Rough figures, taken from calculations and perturbed at random.

Approximate HSE06+SOC puts the band offset CBM(second layer) − CBM(first layer) for the interface of Cd0.125Zn0.875Se with MgSe0.125S0.875 on GaAs(001) at 0.81 eV.
For the binding energy (energy cost of separating the pair) for neutral defects for N on O's site next to Ta on Hf's site in HfO2 (Pca21), the approximate hybrid DFT (HSE06) value is 3.60 eV.
The value we adopt for the approximate r2SCAN+rVV10 with HSE06 band edges band offset VBM(bottom layer) − VBM(top layer) of BiOCl on HfNBr (remark: this method failed a lab check: barrier for holes) is about 1.26 eV.
Here the (-2/-1) double acceptor level below the conduction band for the Se–vacancy complex (Se_S–V_S) in 2H-MoS2 (remark: Se_S–v_S(-1) has its parts in two layers; at or just beyond a band edge in HSE06) is given by approximate hybrid DFT (HSE06) as 0.1 eV.
Q: What is the approximate PBE0 binding energy (energy cost of separating the pair) for Hf_In^• + Li_Zn^• -> (Hf_In–Li_Zn)^•• for the Hf–Li complex (Hf_In–Li_Zn) in InGaZnO4 (P2/m, #10, modeled as an ordered alloy)? A: 0.09 eV.
For reference, the approximate DFT (r2SCAN) E_seg (relative to bulk In0.5Al0.5As) for In0.5Al0.5As on (001) In0.5Ga0.5As with C substitution for As at the interface (areal density 0.72 × 10¹⁴ cm⁻²) is -0.03 eV.
Applied to a BaSe3(100)/AuBr(001) stack, approximate r2SCAN+rVV10 with HSE06 band edges gives the band offset VBM(film) − VBM(substrate) as about -0.07 eV.
The predicted (1 -1 -1) in-plane migration barrier for diffusion of interstitial Sb in ordered zincblende Si0.5Ge0.5 (F-43m, #216, charge state -1), using approximate hybrid DFT (HSE06), is 0.82 eV.
Approximate r2SCAN+rVV10 with HSE06 band edges | a SrBi2O4(100)/RbNdS2(10-14) stack (remark: 4f levels left out) | band offset VBM(film) − VBM(substrate) | about -0.2 eV
